Estimates, from a fitted model

For each compound: ML-estimated c-axis lattice constant [Angstrom]; ML-estimated T_m [K]
CoBi [P63/mmc, no. 194] = 5.47 1200
KNiGaF6 [P42/mnm] = 8.15 1300